Surrogate-model predictions

Within ML-estimated r2SCAN+rVV10, pyrochlore Ca2Ta2O7(110) with a monoclinic Cu2GeS3(010) overlayer is found to have a work of separation of 0.8 J/m².
trigonal SiO2(10-10) with a cubic TmMg(110) overlayer was studied in ML-estimated r2SCAN+rVV10 (remark: this method failed a lab check: work of separation), where its work of separation equals 3.52 J/m².
Within ML-estimated r2SCAN+rVV10, cubic DyH2(111) with a tetragonal CoPt(001) overlayer is found to have a work of separation of 2.94 J/m².
Within ML-estimated r2SCAN+rVV10, tetragonal Ta2B(211) with a hexagonal Pt2Ge(10-10) overlayer is found to have a work of separation of 4.45 J/m².
orthorhombic Nb5B6(010) with a tetragonal Nb3B2(100) overlayer was studied in ML-estimated r2SCAN+rVV10, where its work of separation equals 5.63 J/m².
Pm-3m TmIn3(110) on P-31c Ti6O(0001) was studied in ML-estimated r2SCAN+rVV10, where its work of separation equals 2.89 J/m².
Within ML-estimated r2SCAN+rVV10, cubic NbO(100) with an orthorhombic NiGe(011) overlayer is found to have a work of separation of 2.85 J/m².
Within ML-estimated r2SCAN+rVV10, monoclinic B4C(010) with a tetragonal TaP(101) overlayer (remark: this method failed a lab check: work of separation) is found to have a work of separation of 3.41 J/m².
hexagonal MoS2(0001) with a tetragonal TiSb2(101) overlayer was studied in ML-estimated r2SCAN+rVV10 (remark: this method failed a lab check: work of separation), where its work of separation equals 0.45 J/m².
Within ML-estimated r2SCAN+rVV10, Pm-3m TbZn(110) on Fddd TiGe2(010) is found to have a work of separation of 2.29 J/m².
Pm-3n V3Sn(111) on P63/mmc Al5C3N(0001) was studied in ML-estimated r2SCAN+rVV10 (remark: this method failed a lab check: work of separation), where its work of separation equals 2.62 J/m².
Within ML-estimated r2SCAN+rVV10, tetragonal BaZrN2(001) with a bcc Ta(110) overlayer (remark: this method failed a lab check: work of separation) is found to have a work of separation of 0.96 J/m².